The numbers that follow are not calculations or measurements: all are machine-learned estimates of what the specified method would give. Some random noise has been added.

Estimated segregation energy for a single manganese interstitial sitting between the VGe2 film and the Si (111) surface (remark: an idealized interface) (ML-predicted DFT-r2SCAN): about -2.3 eV.
For a system consisting of an extra lithium atom between lattice sites at the interface between CaSi and Ge (001) (remark: an idealized interface), the ML-predicted DFT-r2SCAN segregation energy (dopant energy at the best interface site minus that inside the semiconductor) is -0.64 eV.
The ML-predicted DFT-r2SCAN number for the energy of segregation (dopant at the optimal interface site minus dopant in the semiconductor) of the tantalum interstitial at the VRh3/Si (111) interface (remark: an idealized interface) is -2.8 eV.
Property: dopant segregation energy; system: the manganese interstitial at the junction of PtSn4 and Si (110) (remark: an idealized interface); ML-predicted DFT-r2SCAN value: about -1.5 eV.
In the ML-predicted DFT-r2SCAN description of an extra titanium atom between lattice sites at the interface that Ge (110) forms with NiSi (remark: an idealized interface), the dopant segregation energy is about -2.6 eV.
As for an interface between Ir2Si and Si (111) containing substitutional bismuth (remark: an idealized interface), the segregation energy (energy change on moving the dopant from inside the semiconductor to its most stable interface site) with ML-predicted DFT-r2SCAN comes out at about -1.08 eV.
If ML-predicted DFT-r2SCAN is used for the Al_i defect at the buried interface of ScPd3-covered Si (111) (remark: an idealized interface), the resulting dopant segregation energy (best interface site relative to the semiconductor interior, negative if the interface is preferred) is about -4.1 eV.
We report the ML-predicted DFT-r2SCAN interface segregation energy (lowest-energy interface site minus semiconductor bulk site) for an extra manganese atom between lattice sites where Rh meets Ge (001) (remark: an idealized interface) as -3.4 eV.
For indium at a site normally held by Si at the interface between Ni3Sb and Si (001) (remark: an idealized interface), the bulk-to-interface transfer energy (dopant energy at the best interface site minus that in the semiconductor) at the ML-predicted DFT-r2SCAN level of theory is -1.4 eV.
The minimum segregation energy (interface minus semiconductor interior, at the most favourable site) that ML-predicted DFT-r2SCAN assigns to a substitutional bismuth atom at the Ta2Co (relaxed from COD 1524529)/Si (111) interface (remark: an idealized interface) is about -1.1 eV.
Next is a single sulfur interstitial at the interface of Si (110) with an overlayer of Ir2Si (Co2Si type) (remark: an idealized interface), where ML-predicted DFT-r2SCAN puts the best-site segregation energy (interface minus semiconductor interior) at about -1.94 eV.
For the arsenic-on-Ge substitution in the interfacial region of Ru2Si (Co2Si type)/Ge (111) (remark: an idealized interface), the ML-predicted DFT-r2SCAN best-site segregation energy (interface minus semiconductor interior) is -0.8 eV.
Next is the B_i defect at the NiB (relaxed from COD 9008947)/Si (110) interface (remark: an idealized interface), where ML-predicted DFT-r2SCAN puts the interface segregation energy (lowest-energy interface site minus semiconductor bulk site) at -3.7 eV.
Note on one lithium atom in an interstitial position placed at the Al-on-Si (111) interface (remark: an idealized interface): segregation energy with ML-predicted DFT-r2SCAN is -0.77 eV.
For the tin-on-Si substitution at the boundary between SiGe (110) and a film of SrSi (remark: an idealized interface), ML-predicted DFT-r2SCAN gives the segregation energy per dopant atom as about -0.82 eV.
ML-predicted DFT-r2SCAN interface segregation energy (referenced to the dopant inside the semiconductor, negative if the best interface site attracts it) for the NbGe2/SiGe (110) heterointerface hosting one vanadium atom in an interstitial position (remark: an idealized interface): about -1.9 eV.
The ML-predicted DFT-r2SCAN data give the interfacial segregation energy for the Cl_i defect sitting between the PdGa film and the Si (111) surface (remark: an idealized interface) as -3.0 eV.
